According to ML-DFT-r2SCAN, orthorhombic MgBO$_{2}$F in Cmc2$_{1}$ has a predicted E$_{g}$ of 6.21 eV.
According to ML-r²SCAN+rVV10 with HSE06 band edges, the point defect V$_{\mathrm{P}}$ in monoclinic ordered CdGeAs$_{1.5}$P$_{0.5}$ in C2 (Δμ at the growth limit of lowest defect ΔH$_{f}$) (remark: further charges may be stable) has a formation energy ΔE$_{f}$ with the Fermi level at the center of the bandgap of 1.64 eV.